Crystal; Space group; Theory; Hole mass (along c) [m_e]
Ag2AuAlO4; I-4, tetragonal; ML-r2SCAN+rVV10; 4.5